Machine-learning estimates for possibly hypothetical materials.

## Ca₄P₂S(100) [I4̄2d]
an ML model of the study of adsorption in HSE06 (starting from r2SCAN's structures) results
hybrid-DFT (HSE06) adsorption energy for *F: -1.2 eV

## Ca4Mg10Co2CuAs6 [Amm2], (124) surface
ML-BEEF-vdW, on RPBE's structures results
BEEF-vdW hydrogen adsorption energy E_ads: -0.7 eV

## Nb₃Rh₂Ir(001) [P4/mmm]
an ML model of the study of adsorption in HSE06 (starting from r2SCAN+rVV10's structures) results
HSE06 adsorption energy of CO: -2.4 eV

## GdIr₄B₄(100) [P4₂/n]
ML-BEEF-vdW, on RPBE's structures results
BEEF-vdW oxygen adsorption energy E_ads: -1.2 eV

## Na17Nd11Bi8O36 [Cm], (010) surface
an ML model of the study of adsorption in HSE06 (starting from r2SCAN's structures) results
HSE06 adsorption energy of OH: 0.1 eV

## WSi(130) [Cmcm]
an ML model of the study of adsorption in HSE06+D4 (starting from r2SCAN's structures) results
O adsorption energy (HSE06+D4): -1.0 eV

## Re₇FeB₁₆(101̄0) [P6₃mc]
ML-RPBE results
E_ads(O) from RPBE: -0.6 eV

## BaSnO₃(101̄0) [P6₃/mmc]
ML-RPBE results
E_ads(H) from RPBE: -0.2 eV

## HfZrGeC(0001) [P6̄m2]
ML-r2SCAN meta-GGA results
energy of adsorption of OH (r²SCAN meta-GGA): -3.0 eV

## V₂IrB₂(120) [Pnnm]
an ML model of the study of adsorption in HSE06+D4 (starting from r2SCAN's structures) results
CO adsorption energy (HSE06+D4): -2.4 eV

## NaCd2InTe4 [I-42m], (102) surface
an ML model of the study of adsorption in HSE06 (starting from r2SCAN+rVV10's structures) results
hybrid-DFT (HSE06) adsorption energy for *O: 1.9 eV

## ReN₂H(112̄0) [P3m1]
an ML model of the study of adsorption in HSE06+D4 (starting from r2SCAN's structures) results
H adsorption energy (HSE06+D4): -1.2 eV

## Ce₃Pd₄Ge₄(114) [Immm]
ML-r2SCAN meta-GGA results
energy of adsorption of CO (r²SCAN meta-GGA): -1.3 eV

## SrGa₅NiGe₅(201̄) [C2]
ML-BEEF-vdW, on RPBE's structures results
BEEF-vdW oxygen adsorption energy E_ads: -0.5 eV

## BeGa2Te4 [Pmn21], (010) surface
an ML model of the study of adsorption in HSE06+D4 (starting from r2SCAN's structures) results
H adsorption energy (HSE06+D4): 0.9 eV

## Ca6BiO8 [Fm-3m], (100) surface
an ML model of the study of adsorption in HSE06 (starting from r2SCAN's structures) results
HSE06 adsorption energy of CO: -0.7 eV

## MnGa₂TeS₃(012̄) [P1]
an ML model of the study of adsorption in HSE06 (starting from r2SCAN+rVV10's structures) results
hybrid-DFT (HSE06) adsorption energy for *S: 0.4 eV

## Ti₂Sc(001) [I4/mmm]
ML-RPBE results
E_ads(H) from RPBE: -0.8 eV

## Ho₂Fe₂SiPd₂₂(101̄1) [R3̄m]
ML-RPBE results
E_ads(H) from RPBE: -0.4 eV

## YNi₃(112) [I4/mmm]
ML-RPBE results
*CO adsorption energy ΔE from RPBE: -2.2 eV

## Mg₃AlSb₈(201̄) [C2/m]
ML-RPBE results
E_ads(C) from RPBE: 3.7 eV

## LuGa2 [Cmmm], (100) surface
an ML model of the study of adsorption in HSE06+D4 (starting from r2SCAN's structures) results
OH adsorption energy (HSE06+D4): -1.6 eV

## CaW2Si2C [P4/mmm], (001) surface
an ML model of the study of adsorption in HSE06+D4 (starting from r2SCAN's structures) results
CO adsorption energy (HSE06+D4): -1.5 eV

## Ta₂Pt₂In(101̄1) [P6/mmm]
an ML model of the study of adsorption in HSE06 (starting from r2SCAN+rVV10's structures) results
HSE06 adsorption energy of CO: -2.1 eV